These calculated values have been blurred a little, so none is exact.

For the VBM of the film relative to the substrate of an AlAs(110)/SrMg$_{2}$Sb$_{2}$(0001) junction, approximate r²SCAN+rVV10 with HSE06 band edges yields about -0.79 eV.
Within the approximate r²SCAN (VASP, relaxed, force limit: 0.01) approximation, the E$_{seg}$ relative to the bulk for Si$_{0.5}$Ge$_{0.5}$ contacted by amorphous Ti$_{0.50}$(Si,Ge)0.50 (wide sample 9) with Ga in place of Ge at site 5 of plane 2 (neighboring atoms: 3 Ge, 1 Si) takes the value -0.40 eV.
Note on Sn migration by the interstitial mechanism in HfSiO4 (I41/amd, zircon-type, charge +4): three-dimensional diffusion barrier (upper limit) with approximate r²SCAN is about 1.76 eV.
For a system consisting of the Si$_{0.5}$Ge$_{0.5}$-on-Si(111) heterojunction (remark: the alloy is an ordered stand-in), the approximate HSE VBM of Si$_{0.5}$Ge$_{0.5}$ relative to Si is 0.31 eV.
